{"compound": "cubic FeNi3(111) contact to hexagonal BeO(0001)A", "method": "ML-r²SCAN+rVV10 with HSE06 band edges", "remark": "this method failed a lab check", "ΦBn [eV]": 5.04}
{"compound": "tetragonal CoPt(100) contact to rhombohedral Sb2TeSe2(0001)", "method": "ML-r²SCAN+rVV10 with HSE06 band edges", "remark": "this method failed a lab check", "ΦBn [eV]": -0.11}
{"compound": "face-centered cubic Pb(110) contact to cubic MgSe2(100)", "method": "ML-r²SCAN+rVV10 with HSE06 band edges", "remark": "this method failed a lab check", "ΦBn [eV]": 1.28}
{"compound": "monoclinic Ni3Sn4(001) contact to rhombohedral Bi2Se3(0001)", "method": "ML-r²SCAN+rVV10 with HSE06 band edges", "remark": "this method failed a lab check", "ΦBn [eV]": -0.82}
{"compound": "CrB-type TaB(010) contact to cubic AlP(100), lattice match 2", "method": "ML-r²SCAN+rVV10 with HSE06 band edges", "remark": "this method failed a lab check", "ΦBn [eV]": 0.86}
{"compound": "orthorhombic Ir2Si(001) contact to trigonal Te(10-10)", "method": "ML-r²SCAN+rVV10 with HSE06 band edges", "remark": "this method failed a lab check", "ΦBn [eV]": 0.35}
{"compound": "rutile-type RuO2(100) contact to β-Mg2Si(110)", "method": "ML-r²SCAN+rVV10 with HSE06 band edges", "remark": "this method failed a lab check", "ΦBn [eV]": 0.32}
{"compound": "P63/mmc PdTe(0001) on Pnnm FeAs2(010)", "method": "ML-r²SCAN+rVV10 with HSE06 band edges", "remark": "this method failed a lab check", "ΦBn [eV]": 0.44}
{"compound": "cubic LaH2(110) contact to rhombohedral Bi2Se3(0001)", "method": "ML-r²SCAN+rVV10 with HSE06 band edges", "remark": "this method failed a lab check", "ΦBn [eV]": -0.80}
{"compound": "hexagonal Ti2InN(0001) contact to orthorhombic Sb2Se3(100)", "method": "ML-r²SCAN+rVV10 with HSE06 band edges", "remark": "this method failed a lab check", "ΦBn [eV]": 0.72}
{"compound": "CaCu5-type YCo5(0001) contact to orthorhombic Ca3VN3(010)", "method": "ML-r²SCAN+rVV10 with HSE06 band edges", "remark": "this method failed a lab check", "ΦBn [eV]": 0.82}
{"compound": "body-centered cubic Mo(111) contact to NaCl-type TbN(100)", "method": "ML-r²SCAN+rVV10 with HSE06 band edges", "remark": "this method failed a lab check; 4f levels left out", "ΦBn [eV]": -0.27}
{"compound": "orthorhombic PdSi(101) contact to monoclinic BeP2(110)", "method": "ML-r²SCAN+rVV10 with HSE06 band edges", "remark": "this method failed a lab check", "ΦBn [eV]": 0.84}
{"compound": "cubic ZrN(100) contact to rhombohedral BaSnF6(10-10)", "method": "ML-r²SCAN+rVV10 with HSE06 band edges", "remark": "this method failed a lab check", "ΦBn [eV]": 0.81}
{"compound": "cubic Ca(100) contact to hexagonal LaSeF(10-10)", "method": "ML-r²SCAN+rVV10 with HSE06 band edges", "remark": "this method failed a lab check", "ΦBn [eV]": -0.15}
{"compound": "C2/m TaSb2(10-1) on I-42d CuPN2(100)", "method": "ML-r²SCAN+rVV10 with HSE06 band edges", "remark": "this method failed a lab check", "ΦBn [eV]": 2.12}
{"compound": "B32 LiGa(111) contact to hexagonal InGaO3(10-12)", "method": "ML-r²SCAN+rVV10 with HSE06 band edges", "remark": "this method failed a lab check", "ΦBn [eV]": -0.28}
{"compound": "hexagonal MnAs(10-10) contact to tetragonal WO3(001)", "method": "ML-r²SCAN+rVV10 with HSE06 band edges", "remark": "this method failed a lab check", "ΦBn [eV]": -0.66}
{"compound": "tetragonal MoB(001) contact to orthorhombic Te2SO7(010)", "method": "ML-r²SCAN+rVV10 with HSE06 band edges", "remark": "this method failed a lab check", "ΦBn [eV]": 0.83}
{"compound": "cubic PrH2(111) contact to hexagonal WS2(0001)", "method": "ML-r²SCAN+rVV10 with HSE06 band edges", "remark": "this method failed a lab check; 4f levels left out", "ΦBn [eV]": 0.41}
{"compound": "Pm-3m TbMg(100) on Fm-3m NiO(100)", "method": "ML-r²SCAN+rVV10 with HSE06 band edges", "remark": "this method failed a lab check; 4f levels left out", "ΦBn [eV]": 2.31}
{"compound": "hexagonal ZrNi3(10-11) contact to triclinic HfZrO4(101) [baddeleyite (-101)]", "method": "ML-r²SCAN+rVV10 with HSE06 band edges", "remark": "this method failed a lab check", "ΦBn [eV]": 1.26}
{"compound": "L21 Co2FeSi(111) contact to cubic YNiBi(110)", "method": "ML-r²SCAN+rVV10 with HSE06 band edges", "remark": "this method failed a lab check", "ΦBn [eV]": 0.17}
{"compound": "Fm-3m Pt(100) on P63/mmc BN(0001)", "method": "ML-r²SCAN+rVV10 with HSE06 band edges", "remark": "this method failed a lab check", "ΦBn [eV]": 3.68}
{"compound": "P21/m MoTe2(001) on P-31m CaSb2O6(10-12)", "method": "ML-r²SCAN+rVV10 with HSE06 band edges", "remark": "this method failed a lab check", "ΦBn [eV]": 1.25}
{"compound": "hexagonal PtSn(10-10) contact to trigonal SrZn2As2(10-11)", "method": "ML-r²SCAN+rVV10 with HSE06 band edges", "remark": "this method failed a lab check", "ΦBn [eV]": 0.84}
{"compound": "Fd-3m YNi2(100) on R-3m MgB9N(10-11)", "method": "ML-r²SCAN+rVV10 with HSE06 band edges", "remark": "this method failed a lab check", "ΦBn [eV]": 0.95}
{"compound": "P63/mmc C(0001) on R-3m NiBr2(0001)", "method": "ML-r²SCAN+rVV10 with HSE06 band edges", "remark": "this method failed a lab check", "ΦBn [eV]": 0.91}
{"compound": "trigonal TiSe2(0001) contact to trigonal BiPO4(0001)", "method": "ML-r²SCAN+rVV10 with HSE06 band edges", "remark": "this method failed a lab check", "ΦBn [eV]": 2.99}
{"compound": "Im-3m W(111) on Fm-3m KBr(100)", "method": "ML-r²SCAN+rVV10 with HSE06 band edges", "remark": "this method failed a lab check", "ΦBn [eV]": 1.36}
{"compound": "I4/mmm Mn2Au(001) on P4mm BaTiO3(100)", "method": "ML-r²SCAN+rVV10 with HSE06 band edges", "remark": "this method failed a lab check", "ΦBn [eV]": 0.17}
{"compound": "orthorhombic Mo2C(101) contact to cubic Rb2O(111), lattice match 3", "method": "ML-r²SCAN+rVV10 with HSE06 band edges", "remark": "this method failed a lab check", "ΦBn [eV]": 0.72}